Surrogate-model predictions

Task: estimate the estimated r2SCAN+rVV10 result for a Hf5Te4 (110)/Pt2Ge (11-21) junction.
Answer: work of separation (WoS) 2.1 J/m²

Task: estimate the estimated r2SCAN+rVV10 result for Pm-3m LaB6(111) on R-3m Ba3Nb2O8(0001) (remark: this method failed a lab check: work of separation).
Answer: work of separation (WoS) 0.9 J/m²

Q: What does estimated r2SCAN+rVV10 give for a Pt2Ge (11-21)/TiO2 (101) (I4_1/amd) junction (remark: this method failed a lab check: work of separation)?
A: The work of separation (WoS) is 0.9 J/m².

Task: estimate the estimated r2SCAN+rVV10 result for an AlAs (110)/LaGaO3 (001) junction.
Answer: work of separation (WoS) 2 J/m²